Estimated by a model fitted to DFT

formula & system & method & result \\
\hline
α-quartz SiO2 & complex of a vacant oxygen site and a H_i interstitial & estimated HSE06 & binding energy of the pair in charge state +1 0.99 eV \\
wurtzite ZnO & 1NN complex of one F atom in place of a host O atom with Ti substituting for Zn & surrogate HSE06 & binding energy (positive if they attract) (F_O(+1) + Ti_Zn(+2) → F_O–Ti_Zn(+3)) -1.22 eV \\